Estimates for ideal, clean interfaces

{"compound": "Cu6Sn5(001) with a Nb3Te4(10-10) overlayer", "method": "ML-estimated r2SCAN+rVV10", "work of separation [J m⁻²]": 1.26}
{"compound": "AlB2(10-12) with a Cu(110) overlayer", "method": "ML-estimated r2SCAN+rVV10", "work of separation [J m⁻²]": 3.09}
{"compound": "P6/mmm ZrB2(0001) on R-3m B6O(0001)", "method": "ML-estimated r2SCAN+rVV10", "remark": "this method failed a lab check: work of separation", "work of separation [J m⁻²]": 5.03}
{"compound": "SrZnF4(001) with a TiAl3(001) overlayer", "method": "ML-estimated r2SCAN+rVV10", "remark": "this method failed a lab check: work of separation", "work of separation [J m⁻²]": 1.17}
{"compound": "Ti(10-11) with a CuAu(110) overlayer", "method": "ML-estimated r2SCAN+rVV10", "work of separation [J m⁻²]": 4.02}
{"compound": "Ti-terminated 211 MAX-type Ti2SC(0001)/Cr(110) interface", "method": "ML-estimated r2SCAN+rVV10", "remark": "this method has passed no lab check, and failed one on pairs that react", "work of separation [J m⁻²]": 4.15}
{"compound": "Ba2SnO4(001) with a MgRh2O4(100) overlayer", "method": "ML-estimated r2SCAN+rVV10", "work of separation [J m⁻²]": 1.75}
{"compound": "Er(10-10) with a Cr3C2(001) overlayer", "method": "ML-estimated r2SCAN+rVV10", "work of separation [J m⁻²]": 3.65}
{"compound": "R-3m PtCoO2(0001) on P4/mmm MnPd(001)", "method": "ML-estimated r2SCAN+rVV10", "work of separation [J m⁻²]": 5.45}
{"compound": "ZrSe3(001) with a CoSn2(100) overlayer", "method": "ML-estimated r2SCAN+rVV10", "remark": "this method failed a lab check: work of separation", "work of separation [J m⁻²]": 0.5}
{"compound": "TiB(001) with a HfIr3(110) overlayer", "method": "ML-estimated r2SCAN+rVV10", "work of separation [J m⁻²]": 5.53}
{"compound": "K3As(10-10) with a Pt2Ge(11-21) overlayer", "method": "ML-estimated r2SCAN+rVV10", "remark": "this method failed a lab check: work of separation", "work of separation [J m⁻²]": 1.1}
{"compound": "δ-MoN-type MoN(10−10)/Rh(001) interface", "method": "ML-estimated r2SCAN+rVV10", "remark": "this method has passed no lab check, and failed one on pairs that react", "work of separation [J m⁻²]": 3.79}
{"compound": "MgAu(111) with a BaNbO3(110) overlayer", "method": "ML-estimated r2SCAN+rVV10", "work of separation [J m⁻²]": 1.2}
{"compound": "Mo5Si3(100) with a LiZn(100) overlayer", "method": "ML-estimated r2SCAN+rVV10", "work of separation [J m⁻²]": 2.82}
{"compound": "Ir4Si5(100) with a RuAl(111) overlayer", "method": "ML-estimated r2SCAN+rVV10", "work of separation [J m⁻²]": 4.74}
{"compound": "TbTe(100) with a PrMg2(111) overlayer", "method": "ML-estimated r2SCAN+rVV10", "work of separation [J m⁻²]": 1.34}
{"compound": "VTc(110) with a ThRh3(111) overlayer", "method": "ML-estimated r2SCAN+rVV10", "work of separation [J m⁻²]": 4.49}
{"compound": "Co2Si-type Ni2Si(101)/Pb(111) interface", "method": "ML-estimated r2SCAN+rVV10", "remark": "this method has passed no lab check, and failed one on pairs that react", "work of separation [J m⁻²]": 1.8}
{"compound": "Pm-3m Sc3InN(110) on Pnma GdGaO3(100)", "method": "ML-estimated r2SCAN+rVV10", "remark": "this method failed a lab check: work of separation", "work of separation [J m⁻²]": 2.01}
{"compound": "Ba2ZnO3(001) with a TbAs(100) overlayer", "method": "ML-estimated r2SCAN+rVV10", "remark": "this method failed a lab check: work of separation", "work of separation [J m⁻²]": 0.97}
{"compound": "anti-anatase-type Mo2N(101)/Cd(0001) interface", "method": "ML-estimated r2SCAN+rVV10", "remark": "this method has passed no lab check, and failed one on pairs that react", "work of separation [J m⁻²]": 1.77}
{"compound": "RbF(100) with a Ti6Ge5(010) overlayer", "method": "ML-estimated r2SCAN+rVV10", "remark": "this method failed a lab check: work of separation", "work of separation [J m⁻²]": 0.76}
{"compound": "LaSF(001) with a RbF(100) overlayer", "method": "ML-estimated r2SCAN+rVV10", "work of separation [J m⁻²]": 0.31}
{"compound": "ScPdSb(110) with a Cu(111) overlayer", "method": "ML-estimated r2SCAN+rVV10", "remark": "this method failed a lab check: work of separation", "work of separation [J m⁻²]": 2.44}
{"compound": "Fddd TiGe2(010) on I4/mmm MoSi2(101)", "method": "ML-estimated r2SCAN+rVV10", "work of separation [J m⁻²]": 2.58}
{"compound": "KYS2(10-14) with an YB2(11-20) overlayer", "method": "ML-estimated r2SCAN+rVV10", "remark": "this method failed a lab check: work of separation", "work of separation [J m⁻²]": 1.16}
{"compound": "V2B3(010) with a TaB2(10-11) overlayer", "method": "ML-estimated r2SCAN+rVV10", "work of separation [J m⁻²]": 4.47}
{"compound": "ZrSi2(010) with a Pt2Si(100) overlayer", "method": "ML-estimated r2SCAN+rVV10", "work of separation [J m⁻²]": 3.23}
{"compound": "Pm-3m ThTe(110) on P-3m1 Nd2O2Se(01-11)", "method": "ML-estimated r2SCAN+rVV10", "remark": "this method failed a lab check: work of separation", "work of separation [J m⁻²]": 1.2}
{"compound": "C2/m TiO(201) on P63/mmc PtSb(10-10)", "method": "ML-estimated r2SCAN+rVV10", "work of separation [J m⁻²]": 2.08}
{"compound": "YN(100) with a β-W(100) overlayer", "method": "ML-estimated r2SCAN+rVV10", "remark": "this method failed a lab check: work of separation", "work of separation [J m⁻²]": 3.47}